Surrogate-model predictions

At the ML-HSE level, interstitial H next to interstitial Mn in diamond cubic Si [Fd-3m] shows a binding energy (positive if they attract) (H_i(0) + Mn_i(+1) → H_i–Mn_i(+1)) of 1.93 eV.
At the ML-predicted HSE level, K on Si's site next to interstitial K in α-quartz SiO2 [P3221] shows a binding energy (positive if they attract) (Fermi level at the conduction band's bottom) of 0.66 eV.
According to ML-predicted HSE, Ge on Al's site next to interstitial F in alpha-Al2O3 [R-3c] (remark: shallow levels aren't counted) has a transition level above valence band (+1/0) of 1.3 eV.
According to ML-predicted HSE, Al on Ge's site next to C on O's site in α-quartz GeO2 [P3121] has a binding energy (positive if they attract) (Al_Ge(-1) + C_O(+1) → Al_Ge–C_O(0)) of 1.39 eV.